These calculated values have been blurred a little, so none is exact

Calculations on the Mo interstitial in charge state 0 in Ge [Fd-3m] (diamond-cubic) with approximate r2SCAN (remark: At the highest saddle the closed shell isn't the lowest electronic state; If the spin changes on the way, to 2 unpaired electrons, the barrier in r2SCAN in the smaller cell could be as low as 0.80 eV; If the spin changes on the way, to 4 unpaired electrons, the barrier in r2SCAN could be as low as 0.80 eV; If the spin changes on the way, to 4 unpaired electrons, the barrier in HSE06 could be as low as 0.87 eV) yield a migration barrier (in all three dimensions) of 1.23 eV.
With approximate r2SCAN, we obtain for F migration by the interstitial mechanism in LaAlO3 [R-3c] (rhombohedral, charge -1) a hopping barrier for long-range diffusion (in all three dimensions) of 0.73 eV.
With approximate r2SCAN, we obtain for interstitial Cl atoms in charge state +1 in bixbyite Y2O3 a hopping barrier for long-range diffusion (in all three dimensions) of 1.66 eV.
With approximate HSE06, we obtain for Zn_Cd + V_Cd complex, q = -2 in CdTe (zinc-blende) a rate-limiting migration barrier (in all three dimensions) of 1.19 eV.